## amorphous Si0.16As0.24Te0.6
ML-HSE06 hybrid DFT results
remark: a learned potential made the glass
estimated band gap (tail states excluded): 1.53 eV

## ZrGe2 [P6222], (11-21) surface
ML-r2SCAN meta-GGA results
WF: 4.02 eV

## Ca-doped Pt at 700 K
ML-r2SCAN meta-GGA results
free energy of solute segregation to grain boundaries: -0.78 eV

## In(101)/M′-fergusonite-type YTaO4(−111)
ML-r²SCAN+rVV10 with HSE06 band edges results
Schottky barrier Φn: 1.38 eV